Surrogate-model predictions

1. Cmcm ZrTe5(010) on P41212 Ti5Si4(100): estimated r²SCAN+rVV10 work of separation 1.4 J/m²
2. Immm CsS(011) with a C2/m Ni₃Sn₄(100) overlayer: estimated r²SCAN+rVV10 (remark: this method failed a lab check: work of separation) work of separation 1 J/m²
3. P6/mmm YGa2(11-20) on P-3m1 Sb2Te(0001): estimated r²SCAN+rVV10 work of separation 1.1 J/m²
4. Pm-3m Cu3Au(111) on P-3c1 Mg4Nb2O9(0001): estimated r²SCAN+rVV10 (remark: this method failed a lab check: work of separation) work of separation 0.8 J/m²
5. R-3m CaGa₂As₂(11-20) with an I4/mmm La₂BiO₂(103) overlayer: estimated r²SCAN+rVV10 (remark: this method failed a lab check: work of separation) work of separation 1 J/m²
6. P4₁2₁2 Ti₅Si₄(100) with a P-3m1 Co₂AlSi₂(0001) overlayer: estimated r²SCAN+rVV10 work of separation 3.5 J/m²
7. Pnma CaH₂(001) with a Fm-3m Cu(100) overlayer: estimated r²SCAN+rVV10 (remark: this method failed a lab check: work of separation) work of separation 1.3 J/m²
8. I-42m Cu₂HgGeS₄(110) with a Fm-3m ThN(111) overlayer: estimated r²SCAN+rVV10 (remark: this method failed a lab check: work of separation) work of separation 3.1 J/m²